Source of all values: a machine-learned model estimating the named method's output, not calculations or measurements. Some random noise has been added.

For a system consisting of the Mn-Al pair (Mn_{i}–Al_{Mg}) in MgO (magnesium oxide) (Fm-3m, cubic), the surrogate HSE complex binding energy for neutral pair from neutral constituents (positive if bound) is 2.5 eV.
The surrogate HSE binding energy (positive if they attract) (between neutral defects) for Pd on Sn's site next to interstitial Ti in alpha-SnO (P4/nmm) is 2.8 eV.
At the surrogate HSE level, the incremental binding energy (separate cluster and interstitial minus the combined complex, all neutral) for the complex formed when the ruthenium interstitial joins a complex of one vacancy and two Bi on adjoining lattice sites in diamond cubic Si (Fd3̄m, #227) is 2.3 eV.
For the zinc interstitial at the interface of Zr3Si2 on Ge(110) (remark: an idealized interface), the segregation energy (negative when the best interface site is more stable than a site inside the semiconductor) at the surrogate r²SCAN level of theory is -2.0 eV.
Based on surrogate HSE, the E$_b$ (neutral defects, energy cost of separating the pair) for the Ru–Cr complex (Ru$_{\mathrm{Ge}}$–Cr$_{\mathrm{i}}$) in α-Ge is estimated at about 1.8 eV.
Using surrogate r2SCAN+rVV10, we find that the relaxed work of separation (impurity left on the energetically preferred surface) for Co(0001) on zircon-type ZrSiO4(100) with oxygen at a dose of 6.3e14 cm^-2 where the two meet (remark: this method failed a lab check: a work of adhesion's change between two substrates) is about 0.67 J m⁻².
According to surrogate HSE, the binding energy (positive if they attract) (between neutral defects) for the F$_{\mathrm{O}}$–S$_{\mathrm{i}}$ complex in Si$_{2}$N$_{2}$O (#36) equals 4.8 eV.
Turning to Mo(110) in contact with orthorhombic perovskite-type LaScO3(001) across an interface containing hydrogen at 0.77 monolayer coverage (remark: not checked against measurements), the surrogate r²SCAN relaxed work of adhesion amounts to 0.80 J m⁻².
Entry for the Ru_i defect at the interface of Cu on Si(100) (remark: an idealized interface): surrogate r²SCAN segregation energy = -1.8 eV.
For a tungsten–carbon defect pair (WSi–CGe) in zinc-blende SiGe (ordered arrangement of the alloy atoms), the complex binding energy for neutral pair from neutral constituents (energy cost of separating the pair) expected from surrogate HSE is about 1.3 eV.
If you need the relaxed work of separation for Sn(100)/W-terminated tungsten carbide-type WC(0001) with 7.4 atoms of oxygen per square nanometre between film and substrate (remark: this method has passed no lab check, and failed one on pairs that react), surrogate r2SCAN+rVV10 gives about 1.09 J m⁻².
For a system consisting of CuPd(110) in contact with SiO2(111) (α-cristobalite type) across an interface containing oxygen at a coverage of 0.61 ML (remark: this method failed a lab check: a work of adhesion's change between two substrates), the surrogate r2SCAN+rVV10 relaxed separation work is 0.4 J m⁻².
Note that the surrogate HSE Eb (neutral defects, > 0 is attractive) for a H–Ag defect pair (Hᵢ–Ag_Ge) in diamond-cubic Ge (Fd3̄m, cubic) is 1.14 eV.
Property: binding energy (positive if they attract) (between neutral defects); system: the (Sb_Si–Oᵢ) defect complex in zinc-blende Si₀.₅Ge₀.₅ (alloy in an ordered configuration); surrogate HSE value: about 0.5 eV.
Entry for an extra zinc atom between lattice sites at the plane of contact between WC and Si(100) (remark: an idealized interface): surrogate r²SCAN segregation energy (negative when the best interface site is more stable than a site inside the semiconductor) = -0.8 eV.
The surrogate HSE prediction for the association energy for neutral pair from neutral constituents (positive = bound) of Se on O's site next to interstitial Pd in cubic Y2O3 (Ia-3) is 0.57 eV.
Note on tantalum at an interstitial site at the buried interface of a-HfTiO4-covered Si(100) (remark: an idealized interface; a learned potential made the glass): best-site segregation energy (interface minus semiconductor interior) with surrogate r²SCAN is about -0.72 eV.
